All results below come from a machine-learned surrogate that estimates what the named method would give; none is a calculation or measurement. Some random noise has been added.

Density functional theory with ML-predicted DFT-HSE06 puts the pairing energy (energy cost of separating the pair) for neutral pair from neutral constituents for Re on Al's site next to interstitial H in rhombohedral LaAlO3 (R-3c) at 1.4 eV.
The ML-predicted DFT-r2SCAN relaxed work of separation (cost per unit area of detaching the film, with the impurity on the more favourable face) for the Pt(111)-on-YOF(0001) interface carrying an amount of Mg equivalent to 0.38 ML (remark: not checked against measurements) is 1.03 J m-2.
Here the complex binding energy (positive if bound) for neutral pair from neutral constituents for the Ru interstitial paired with Mo replacing Al (Ru<sub>i</sub>–Mo<sub>Al</sub>) in B3 aluminium arsenide is given by ML-predicted DFT-HSE06 as 1.2 eV.
The ML-predicted DFT-r2SCAN functional places the segregation energy (negative when the best interface site is more stable than a site inside the semiconductor) for the GdSi/Si(110) interface with an extra S atom between lattice sites (remark: an idealized interface) at -4.2 eV.
The predicted relaxed interfacial work of separation for the Os(0001)/MoN(101̄0) boundary decorated with 3/4 ML of Ti (remark: this method has passed no lab check, and failed one on pairs that react), using ML-predicted r2SCAN+rVV10, is 5.1 J m-2.
The interface segregation energy that ML-predicted DFT-r2SCAN assigns to substitutional B on the Si site at the interface of Ta on SiGe(100) (remark: an idealized interface) is -0.78 eV.
For C54-structured TiSi₂(010) coated with Ta(110), with 5.9e14 B atoms per square centimetre at the boundary (remark: not checked against measurements), we find the ML-predicted DFT-r2SCAN interfacial work of separation (both surfaces relaxed, impurity retained by the one that binds it more strongly) to be about 4.4 J m-2.
In this work, the interfacial segregation energy (energy at the preferred interface site, taking the semiconductor interior as zero) for an extra N atom between lattice sites at the interface of Si(110) with an overlayer of Sn (remark: an idealized interface) at the ML-predicted DFT-r2SCAN level is -0.65 eV.
